Estimated by a model fitted to DFT

[ML-predicted r²SCAN+rVV10] P2₁/m Bi₂In₄S₉(001) deposited on Pnma YF₃(010): work of separation = 0.52 J/m²
[ML-predicted r²SCAN+rVV10] P21/c Pd7Se2(10-1) on P63/mmc Hf(0001): work of separation = 4.54 J/m²
[ML-predicted r²SCAN+rVV10] F-43m AgI(110) on F-43m BAs(100): work of separation = 0.37 J/m²
[ML-predicted r²SCAN+rVV10] P63/mmc Cd(0001) on R-3c Ni3C(11-23): work of separation = 2.55 J/m²
[ML-predicted r²SCAN+rVV10] Cmcm ZrTe₅(021) deposited on Pm-3m Ca₃SnO(110) (remark: this method failed a lab check: work of separation): work of separation = 1.17 J/m²
[ML-predicted r²SCAN+rVV10] R-3m Bi(01-12) deposited on Fd-3m PrMg₂(110): work of separation = 1.72 J/m²
[ML-predicted r²SCAN+rVV10] R-3m NaErS₂(10-14) deposited on F-43m InP(110): work of separation = 0.56 J/m²
[ML-predicted r²SCAN+rVV10] I4/mmm Tb₂O₂Te(101) deposited on P-3m1 ZrSe₂(0001): work of separation = 0.59 J/m²